A fitted model's guesses (not simulated directly):

- Zr2NbPt (space group No. 123): ML-r2SCAN+rVV10 crystal binding energy relative to isolated atoms 6.70 eV per atom
- Ba3Sc3Ga2As2 (space group No. 12): ML-r2SCAN+rVV10 crystal binding energy relative to isolated atoms 4.04 eV per atom
- MgMn3O7 (space group P63): ML-DFT (r2SCAN) crystal binding energy relative to isolated atoms 5.01 eV per atom
- Y2Pt4CaAl (space group P-3m1): ML-DFT (r2SCAN) crystal binding energy relative to isolated atoms 5.79 eV per atom
- Ta2GeSb (space group Cmcm): ML-DFT (r2SCAN) crystal binding energy relative to isolated atoms 5.78 eV per atom
- Sr5Pt5O13 (space group C2/m): ML-DFT (r2SCAN) crystal binding energy relative to isolated atoms 5.00 eV per atom
- Na5U3V4WSe17 (space group P-6m2): ML-DFT (r2SCAN) crystal binding energy relative to isolated atoms 4.26 eV per atom
- RbTi3Te6 (space group No. 100): ML-DFT (r2SCAN) crystal binding energy relative to isolated atoms 3.75 eV per atom